Machine-learned estimates follow: all values approximate what the named method would give, and none is a calculation or measurement. Some random noise has been added.

In the estimated r²SCAN description of Au(001) in contact with In2O3(110) (bixbyite structure) across an interface containing a sheet density of 6.9e14 B atoms per cm² (remark: not checked against measurements), the interfacial work of separation (both surfaces relaxed, impurity retained by the one that binds it more strongly) is 0.84 J/m^2.
Q: What is the estimated HSE06 trap binding energy (last interstitial only, all species neutral, positive if trapped) for the Mn interstitial added to a dopant-vacancy complex of composition Be3V in α-Ge? A: 2.4 eV.
In the case of the Ta(110)/HfO2(101) (tetragonal zirconia structure) junction incorporating 0.33 ML of H (remark: this method failed a lab check: a work of adhesion's change between two substrates), the relaxed film-substrate work of separation from estimated r²SCAN+rVV10 is 2.0 J/m^2.
The estimated r²SCAN+rVV10 functional places the relaxed separation work (lower of the values for leaving the impurity on the film or on the substrate) for an overlayer of Ag(111) on B-ended TiB2(0001) (aluminium diboride type) with Ti at a dose of 1.1e15 cm^-2 at the buried interface (remark: this method has passed no lab check, and failed one on pairs that react) at 3.9 J/m^2.
In this work, the dopant segregation energy (best interface site relative to the semiconductor interior, negative if the interface is preferred) for the TaGe2 (CrSi2 type)/Si(110) interface with interstitial B (remark: an idealized interface) at the estimated r²SCAN level is about -4.0 eV.
Based on estimated r²SCAN, the interfacial work of separation for V2C(111) (ζ-Fe2N type) coated with Cu(001), with Cl at a dose of 1.0e15 cm^-2 at the boundary (remark: not checked against measurements) is estimated at 0.44 J/m^2.
Property: binding energy of the complex for neutral defects (positive = bound); system: a defect pair of bismuth incorporated on the oxygen sublattice and phosphorus incorporated on the lanthanum sublattice in hexagonal lanthana; estimated HSE06 value: 4.0 eV.
Question: For a nearest-neighbor V_Ce–H_O pair in ceria (CeO2), what is the E_bind (neutral defects, positive if bound) in estimated HSE06? Answer: about 1.0 eV.
The estimated r²SCAN data give the dopant segregation energy for interstitial Pd at the PtGe2 (CaCl2 type)/Ge(111) interface (remark: an idealized interface) as -1.5 eV.
Q: What is the estimated HSE06 complex binding energy (positive if bound) for neutral pair from neutral constituents for a defect pair of the Ta interstitial and a substitutional Co impurity at the Sr site in antiferrodistortive STO? A: 5.0 eV.
Note that the estimated HSE06 E_bind for neutral pair from neutral constituents (> 0 is attractive) for a pair made of a Hf interstitial defect and a C atom occupying an O lattice site in cuprite Cu2O is 1.85 eV.
As for Te on Si's site next to interstitial Cu in diamond cubic Si (Fd-3m), the binding energy of the complex (neutral defects, energy cost of separating the pair) with estimated HSE06 comes out at -0.1 eV.
Question: For NiAl(110) bonded to LaAlO3(10-10) (rhombohedral perovskite type) with N at 3.6 atoms per nm² in between (remark: not checked against measurements), what is the work of separation in estimated r²SCAN? Answer: 1.1 J/m^2.
We report the estimated r²SCAN+rVV10 relaxed work of adhesion for Pb(111) on NaCl(110) (rock salt type) with 1.10 ML of S where the two meet (remark: this method failed a lab check: a work of adhesion's change between two substrates) as 0.2 J/m^2.
With the estimated r²SCAN functional, the bulk-to-interface segregation energy for a single Ga atom replacing Si at the junction of Ni3Ge and Si(110) (remark: an idealized interface) works out to -0.8 eV.
